A fitted model's guesses for known or invented materials (not first-principles results):

compound, functional, remark, n-SBH [eV]
Ru (101̄0)/MoS₂ monolayer contact, ML-r2SCAN+rVV10 with HSE06 band edges, this method failed a lab check, 0.8